ML-DFT-r2SCAN predicts that Si2In7P7 (P-3) (remark: without LO-TO splitting) has a highest phonon wavenumber at q = 0 (without LO–TO splitting) of 461 cm-1. ML-DFT-HSE06 predicts that AgBe2AlS4 (I-42m) (remark: without LO-TO splitting) has a highest phonon wavenumber at q = 0 (without LO–TO splitting) of 572 cm-1. ML-DFT-r2SCAN predicts that NaLa3HfSe7 (Cm) (remark: without LO-TO splitting) has a highest phonon wavenumber at q = 0 (without LO–TO splitting) of 223 cm-1. ML-DFT-r2SCAN predicts that Y4Al7AgPd4 (Pmmn) (remark: without LO-TO splitting) has a highest phonon wavenumber at q = 0 (without LO–TO splitting) of 341 cm-1.